Formula & Space group & System & Functional & E$_{vac}$ − E$_{VBM}$ [eV] \\
\hline
CaB$_{3}$O$_{6}$H & Pna2$_{1}$, No. 33 & (010) surface & ML-r²SCAN & 6.47 \\
CaLu2BeO5 & Pna21 & (110) surface & ML-r²SCAN & 5.09 \\
Ga$_{2}$Ca$_{2}$O$_{5}$ & Pbca, No. 61 & (100) surface & ML-r2SCAN+rVV10 & 5.57 \\
germanium(IV) selenide & P2$_{1}$/c, No. 14 & (001) surface & ML-r2SCAN+rVV10 & 6.10 \\
Sc$_{3}$BiTe$_{6}$ & C2/m, No. 12 & (010) surface & ML-r²SCAN & 5.35 \\
V$_{4}$SrO$_{11}$ & Cmc2$_{1}$, No. 36 & (110) surface & ML-r2SCAN+U & 8.08 \\
strontium monosulfide & Fm$\bar{3}$m, No. 225 & (100) surface & ML-r²SCAN & 4.75 \\
CdCaSi$_{2}$P$_{4}$ & I$\bar{4}$, No. 82 & (100) surface & ML-r²SCAN & 5.09 \\